Estimates, from a fitted model

Table. ML-estimated atomic volume [Å^3].
SmTaS4 = 21.5
Sr2Zn3(VO4)2(TeO3)2 = 14.31
Mg2BiCl7O25 = 14.25
CuSi6Se7 = 23.9
Pr3Hf2Os2Rh3 = 20.2
Sc2RuSe = 18.87
YZr6C5 = 15.18
Ge0.71Sn0.29O = 15.92
Te2S3O10 = 14.86
K3Cr2Ta3O12 = 13.23
ZnLiPO3 = 11.95
As2H3Si2N3F5 = 13.02
LaPS4 = 24.1
BBrF6 = 14.48
SrCa2H6O6 = 11.20
PtBi22 = 32.6
HfMoTaTiVC5 = 10.80
CsBrCl6 = 30.9
BaPd = 30.4
Hg3PBrO4 (P2_13, no. 198) = 16.70
La4MnCl6 = 28.2
HoPdGa5 = 18.04
YGa5Ir = 17.93
Hg3Bi2F12 = 14.01